Machine-learning estimates, not calculations

Calculations on Al on C's site next to Al on Si's site in 3C-SiC with ML-predicted HSE06 yield an energy gain upon Al_C(+2) + Al_Si(0) → Al_C–Al_Si(+2) of 1.47 eV. With ML-predicted HSE06, we obtain for Nb on Hf's site next to interstitial Li in monoclinic HfO2 in P21/c (remark: shallow levels aren't counted) a position of the +2/+1 level above the VBM of 3.48 eV.